# Values estimated by a neural network for known or invented materials

Q: What does ML-r2SCAN+rVV10 give for hexagonal K$_6$MnTe$_4$ [P6$_3$mc]?
A: The band-gap shift per unit pressure is 33 meV/GPa.

Q: What does ML-r2SCAN+rVV10 give for TaIr$_3$(100) covered by Au(111), lattice match 2?
A: The junction contact potential is 0.2 eV.

Task: estimate the ML-r2SCAN+rVV10 result for monoclinic K$_4$InCl$_5$ [C2/m].
Answer: estimated lowest direct bandgap including spin-orbit interaction 4.0 eV

Q: What does ML-r2SCAN+rVV10 give for P63/mmc Re(0001) on I4/mmm NbGa3(001)?
A: The junction contact potential is 0.5 eV.